Estimates, from a fitted model

# ML-estimated band gap [eV]; ML-estimated θ_D [K]; ML-estimated energy of formation [eV atom⁻¹]
AlAs0.05P0.95, 2.4 523 -0.80
Ag2NiSe4Sn, 0.8 168 -0.28
Ba0.87Sn0.13Te, 2.1 166 -1.75
Ce0.64Sm0.36O1.9, 3.2 434 -3.80
CuSc3Te5, 0.55 220 -1.19
SbPd0.1Te0.9I, 1.0 138 -0.23
Mo0.8W0.2S0.28Se1.72, 1.6 259 -0.77
Al0.22In0.78P, 1.9 332 -0.44
Mg2CeH7Pd, 1.4 416 -0.47
Ga1.6Sb0.4Se0.3, 0.67 231 -0.21
La0.87Sm0.13H3O3, 5.4 361 -2.08
MoBr1.25Cl0.75O2, 2.1 192 -1.37
Rb1.56Ni0.34Ti7.66O16, 2.8 524 -3.16
Nd1.6Sm0.4O3, 4.7 372 -3.74
Ta0.43ZnSb1.57O6, 3.8 513 -1.94
O5H3I, 3.8 308 -0.61
Cs2K0.97Tl0.03FeCl6 (Fm-3m), 2.2 174 -1.86
AgGa0.6In0.4S2, 2.3 233 -0.59
Mg0.98Pb0.02ZnS2, 4.0 343 -1.34
Ga2Se1.26Te1.74, 1.5 208 -0.63
KSc2F7 (P2/m), 9.3 439 -4.04
Ba1.75Mg0.25Zn0.2B2S5.2, 3.4 250 -1.39
Ag2Ca3Se4S12, 2.1 231 -0.65
S0.08Se0.92, 1.9 152 0.02